Surrogate-model predictions

- w-aluminium nitride, Zn-for-Al substitution neighboring a Zn-for-Al substitution: surrogate HSE06 complex binding energy (positive if bound) for Zn_Al^{-1} + Zn_Al^{0} -> (Zn_Al-Zn_Al)^{-1} 0.26 eV
- monoclinic HfO2 (P21/c), Si on O's site next to interstitial H: estimated HSE06 complex binding energy (positive if bound) for neutral pair from neutral constituents 3.45 eV
- c-boron nitride, B vacancy defect neighboring a W-for-B substitution: ML-HSE06 complex binding energy (positive if bound) for W_B^{+1} + Vac_B^{-2} -> (W_B-Vac_B)^{-1} 4 eV
- beta-trisilicon tetranitride, vanadium in an interstitial position neighboring O in an interstitial position: surrogate HSE06 (remark: shallow levels aren't counted) E(+2/+1) - E_VBM 0.92 eV
- zinc-blende gallium(III) phosphide (F-43m), Sc-for-Ga substitution neighboring a Re-for-Ga substitution: ML-predicted HSE06 complex binding energy (positive if bound) for Fermi level at the conduction band minimum 0.1 eV
- α-quartz silicon dioxide, Na in an interstitial position neighboring F in an interstitial position: ML-HSE06 complex binding energy (positive if bound) for F_i^{-1} + Na_i^{+1} -> (F_i-Na_i)^{0} 1.41 eV
- zinc-blende GaAs (F-43m), In on Ga's site next to P on Ga's site: estimated HSE06 complex binding energy (positive if bound) for In_Ga^{0} + P_Ga^{+1} -> (In_Ga-P_Ga)^{+1} 0.08 eV
- alpha-Al2O3 (R-3c), Lu on Al's site next to interstitial F: surrogate HSE06 (remark: shallow levels aren't counted) E(+2/+1) - E_VBM 0 eV